Machine-learning estimates (not calculations).

Q: What does ML-DFT (r2SCAN) give for NaTaCu<sub>2</sub>As<sub>3</sub> in P222<sub>1</sub>?
A: The cohesive energy of the solid is 3.94 eV/atom.

Q: What does ML-r2SCAN+rVV10 give for Ta<sub>4</sub>Si<sub>3</sub>GeW<sub>4</sub>S<sub>28</sub> in P2<sub>1</sub>?
A: The elastic stiffness C44 is 13.1 GPa.

Q: What does ML-DFT (r2SCAN) give for Cu<sub>2</sub>AuAl in Fmmm?
A: The ε<sub>2</sub> at 5 eV excluding the intraband (Drude) term is 5.80.

Task: estimate the ML-DFT (r2SCAN) result for BiFe in P4/nmm.
Answer: minimum unscreened plasma frequency 2.43 eV